Learned estimates of DFT results for materials that may not exist:

Cu₂InScSeS₃ in P1; ML-DFT-r2SCAN; F_vib(298 K) -21 meV atom⁻¹
La5NiFe4O15 in C2/m; ML-r2SCAN+U; F_vib(298 K) 24 meV atom⁻¹
Ag₂AsS₂ in Pc; ML-DFT-r2SCAN; F_vib(298 K) -44 meV atom⁻¹
Y₂CrGaS₄O₂ in P-1; ML-DFT-r2SCAN; F_vib(298 K) 12 meV atom⁻¹
Sr₂Sc₂Se₅ in P-1; ML-r2SCAN+rVV10; F_vib(298 K) -36 meV atom⁻¹
Ba₃Bi₂S₆ in I4/mmm; ML-r2SCAN+rVV10; F_vib(298 K) -46 meV atom⁻¹
Ag₂CoCrO₄ in P-3m1; ML-r2SCAN+U; F_vib(298 K) 43 meV atom⁻¹
Rb₃AcBi₂O₆ in P-3m1; ML-DFT-r2SCAN; F_vib(298 K) -20 meV atom⁻¹
Sr₂LaRuO₆ in P2₁/c; ML-DFT-r2SCAN; F_vib(298 K) 17 meV atom⁻¹
Sr₃Zr₂O₇ in P1; ML-DFT-r2SCAN; F_vib(298 K) 18 meV atom⁻¹
ErZn2Sn2 in I4/mmm; ML-DFT-r2SCAN; F_vib(298 K) -60 meV atom⁻¹
K₃Ti₄Ni₃I₆Br₁₁ in P6₃/mmc; ML-r2SCAN+U+rVV10; F_vib(298 K) -56 meV atom⁻¹